Calculated results with some random noise added

Q: What does approximate HSE06 give for the As_Si–Ge_Si complex in 4H-carborundum [P6_3mc, No. 186]?
A: The binding energy of the complex for As_Si^+ + Ge_Si^0 → (As_Si-Ge_Si)^+ (energy released on pairing) is 0.26 eV.

Q: What does approximate HSE06 give for the O_N–P_N complex in gallium(III) nitride (GaN)?
A: The binding energy of the complex for O_N^+ + P_N^0 → (O_N-P_N)^+ (energy released on pairing) is -0.05 eV.

Task: estimate the approximate HSE06 result for the Al_Zr–Y_Hf complex in hafnium zirconate (HfZrO4) [Pc, No. 7] (modeled as an ordered alloy).
Answer: binding energy of the complex for EF at midgap (energy released on pairing) 0.16 eV

Q: What does approximate HSE06 give for the Zn_Al–Zr_Al complex in alpha-aluminium oxide [R-3c, No. 167]?
A: The binding energy of the complex for EF at midgap (energy released on pairing) is 0.3 eV.

Q: What does approximate HSE06 give for the As_Si–Hf_Si complex in quartz (silicon dioxide) [P3_221, No. 154]?
A: The binding energy of the complex for EF at midgap (energy released on pairing) is 0.11 eV.

Task: estimate the approximate HSE06 result for Al on Hf's site next to S on O's site in monoclinic HfO2 [P21/c] (remark: a level of Al_Hf–S_O may be missing).
Answer: binding energy of the complex for Al_Hf^- + S_O^4+ → (Al_Hf-S_O)^3+ (energy released on pairing) 4.05 eV

Q: What does approximate HSE06 give for a vacancy of In next to a vacancy of O in bixbyite In2O3 [Ia-3]?
A: The binding energy of the complex for V_In^3- + V_O^2+ → (V_In-V_O)^- (energy released on pairing) is 3.2 eV.